All values below are estimates from a machine-learned model of what the named method would give, not calculations or measurements. Some random noise has been added.

Surrogate HSE06 | the SnBeV complex in Ge (remark: all defects neutral) | total binding energy | 1.4 eV
If you need the neutral-state binding energy for Ti at a site normally held by Si in the first coordination shell of substitutional S in silicon, surrogate HSE06 gives about 2.01 eV.
Q: What is the surrogate HSE06 defect-pair binding energy for a pair of adjacent defects in germanium comprising S substituting for Ge and Li on a host lattice site (remark: all defects neutral)? A: 2.62 eV.
As for a complex of one vacancy and one Te and three Sb on adjoining lattice sites in silicon, the total association energy (energy released when the vacancy and all dopants come together, all species neutral) with surrogate HSE06 comes out at 7.7 eV.
